Output of a DFT surrogate for real and hypothetical materials:

ML-r²SCAN predicts that the (011) La3Ca3Si4 surface (Amm2, No. 38) has a work function Φ of 2.71 eV.